ML-HSE06, on the structure from r²SCAN+U predicts that Ba2Co3Hf2O17Y4 in P213 has an electronic permittivity in HSE06 of 4.79.